# Estimates from a network trained on simulations for materials that may not exist (not first-principles results)

Formula, Space group, Case, Functional, Remark, Result
LaLuSB6, "Pbam, no. 55", -, ML-HSE06 hybrid DFT, -, estimated bandgap energy 0.00 eV
Fe(110) on ZnTiO3(10−14) (ilmenite structure), -, -, ML-r2SCAN+rVV10, this method failed a lab check, work of separation 1.81 J/m^2
P-3m1 Ta2C(10-10) on Amm2 SrNb6O16(010), -, -, ML-r2SCAN+rVV10 with HSE06 band edges, this method failed a lab check, n-type Schottky barrier 0.02 eV
"Mo (111) on AlGaN2 (100) [wurtzite (11-20)], coincidence cell 2", -, -, ML-r2SCAN+rVV10, this method failed a lab check, work of separation 2.73 J/m^2
inverse spinel magnesium gallate, "P4_122, no. 91", "F incorporated on the O sublattice, growth conditions most conducive to defect formation", ML-r2SCAN with HSE06 band edges, further charges may be stable, ΔH_f (E_F = E_VBM + E_g/2) -0.45 eV
β-Al1.5In0.25Ga0.25O3/β-Al0.75Ga1.25O3 on β-Al0.75Ga1.25O3(010), -, -, an ML model of a dielectric-dependent hybrid + SOC, this method failed a lab check, band offset VBM(first layer) − VBM(second layer) -0.22 eV
MgNiZrO4, "P4_122, no. 91", -, ML-r2SCAN+U, -, estimated bandgap energy 3.98 eV
amorphous Ge27As5Te58Se10, -, -, ML-r2SCAN with HSE06's shift, a learned potential made the glass; this method failed a lab check, estimated optical band gap (Tauc) 0.65 eV
HfMg7V2S12, "I-4m2, no. 119", "(100) surface, from the bulk band edges", ML-r2SCAN meta-GGA, -, VBM depth below vacuum 5.06 eV
non-crystalline Fe0.73Cu0.14Al0.09Ti0.04, -, -, ML-r2SCAN meta-GGA, a learned potential made the glass; the modulus is about 15% above a fully relaxed glass's, elastic modulus (E) 133 GPa
LuAlF6, "R-3, no. 148", (01-12) surface, an ML model of the study of adsorption in HSE06+D4 (starting from r2SCAN's structures), -, HSE06-D4 E_ad of N 2.74 eV
Sr2InGa3, "Cm, no. 8", -, ML-r2SCAN meta-GGA, -, estimated bandgap energy 0.00 eV
silver aluminate, "I-42d, no. 122", (102) surface, ML-r2SCAN meta-GGA, -, VBM depth below vacuum 5.71 eV
CaNi3B2, "P6_422, no. 181", -, ML-r2SCAN meta-GGA, -, mean linear CTE at 300 K 9.4 10⁻⁶/K
Zr0.15B0.67N0.18 glass, -, -, ML-r2SCAN meta-GGA, a learned potential made the glass, per-atom formation energy -0.53 eV atom⁻¹
TmRhZrRuTe2, "R3m, no. 160", (10-11) surface, ML-r2SCAN meta-GGA, 4f levels left out, VBM depth below vacuum 3.68 eV
ZnBe2, "R-3m, no. 166", -, ML-r2SCAN meta-GGA, -, estimated bandgap energy 0.00 eV
OsO2 (110)–Sn (100) interface, -, -, ML-r2SCAN+rVV10, this method failed a lab check, work of separation 1.83 J/m^2
U2MnAl3, "P6_3/mmc, no. 194", (11-20) surface, ML-r2SCAN meta-GGA, -, WF 3.91 eV
FeGaN2, "Pna2_1, no. 33", Ga vacancy defect, ML-r2SCAN with HSE06 band edges, further charges may be stable, (0/1−) CTL above the VBM 1.38 eV
ZnGa2P2Te, "P3m1, no. 156", (11-20) surface, ML-r2SCAN+rVV10, -, VBM depth below vacuum 5.27 eV
Ca3Mg3Cu4O12, "P-1, no. 2", -, ML-r2SCAN+U, -, shear modulus μ 53 GPa
EuCaI4, "P2/m, no. 10", (010) surface, ML-r2SCAN+rVV10, -, surface energy 0.24 J/m^2
Mg0.54Zr0.36Ge0.1O1.46 glass, -, -, ML-r2SCAN+rVV10, a learned potential made the glass, elastic modulus (E) 128 GPa